Machine-learning estimates, not calculations

wurtzite GaN in P6₃mc, hexagonal, cobalt–carbon defect pair (Coᵢ–C_N) by ML-HSE06 -> binding energy for (C_N-Coᵢ)• formed from C_N′ + Coᵢ•• (positive means attraction) 1.63 eV
ZB GaAs, sodium–indium defect pair (Na_Ga–In_Ga) by ML-estimated HSE06 -> binding energy for (In_Ga-Na_Ga)′ formed from In_Ga× + Na_Ga′ (positive means attraction) 0.03 eV
B4 ZnO, tin–sulfur defect pair (Sn_Zn–S_O) by ML-HSE06 -> binding energy for (S_O-Sn_Zn)× formed from S_O× + Sn_Zn• + e⁻ (positive means attraction) -0.01 eV
4H-SiC in P6₃mc, hexagonal, vacancy–silicon defect pair (V_C–Si_C) by ML-predicted HSE06 -> binding energy for Fermi level at the valence band maximum (positive means attraction) 0.51 eV
ordered Hf₀.₅Zr₀.₅O₂ in Pc, monoclinic, vacancy–magnesium defect pair (V_Zr–Mg_Hf), modeled as an ordered alloy by ML-predicted HSE06 -> binding energy for Fermi level at the host's own trapped hole's level (positive means attraction) 1.09 eV
Si-I, cobalt–chlorine defect pair (Coᵢ–Clᵢ) by estimated HSE06 -> binding energy for (Clᵢ-Coᵢ)• formed from Clᵢ× + Coᵢ• (positive means attraction) 0.5 eV
h-BN in P6₃/mmc, hexagonal, chlorine–indium defect pair (Clᵢ–In_B) by ML-estimated HSE06 -> binding energy for (In_B-Clᵢ)′ formed from In_B× + Clᵢ′ (positive means attraction) 1.36 eV
cubic Y₂O₃ in Ia-3, cubic, vacancy–gallium defect pair (V_O–Ga_Y) by ML-HSE06 -> binding energy for (Ga_Y-V_O)•• formed from Ga_Y× + V_O•• (positive means attraction) 1.07 eV
baddeleyite-type HfO₂, iron–cadmium defect pair (Fe_Hf–Cd_Hf) by ML-HSE06 -> binding energy for neutral pair from neutral constituents (positive means attraction) 0.61 eV
monoclinic Ga₂O₃, vacancy–tungsten defect pair (V_O–W_Ga) by estimated HSE06 -> binding energy for (W_Ga-V_O)••• formed from W_Ga• + V_O•• (positive means attraction) -0.58 eV
HfSiO4 in I41/amd, Ni on Si's site next to S on O's site by surrogate HSE06 -> binding energy for Fermi level at the valence band maximum (positive means attraction) 2.32 eV
m-ZrO₂, chromium–lithium defect pair (Crᵢ–Li_Zr) by ML-predicted HSE06 -> binding energy for (Li_Zr-Crᵢ)′ formed from Li_Zr′′′ + Crᵢ•• (positive means attraction) 2.54 eV
antiferrodistortive SrTiO₃, silicon–beryllium defect pair (Si_O–Be_Sr) by estimated HSE06 -> binding energy for (Be_Sr-Si_O)•••••• formed from Be_Sr× + Si_O•••••• (positive means attraction) 1.86 eV
bixbyite In₂O₃ in Ia-3, cubic, manganese–strontium defect pair (Mnᵢ–Sr_In) by ML-estimated HSE06 -> binding energy for (Sr_In-Mnᵢ)× formed from Sr_In′ + Mnᵢ• (positive means attraction) 0.68 eV
rutile GeO₂, selenium–oxygen defect pair (Se_O–O_Ge) by ML-predicted HSE06 -> binding energy for (O_Ge-Se_O)′′ formed from O_Ge′′ + Se_O× (positive means attraction) 2.1 eV
2H-AlN, tin–arsenic defect pair (Sn_Al–As_N) by estimated HSE06 -> binding energy for (As_N-Sn_Al)′ formed from As_N× + Sn_Al′ (positive means attraction) 0.69 eV